| formula | method | remark | metal gate effective work function [eV] |
|---|---|---|---|
| crystalline MoTaN2 on amorphous HfO2 with 7 O/nm² between them | ML-r2SCAN meta-GGA | a learned potential made the glass; this method failed a lab check | 5.15 |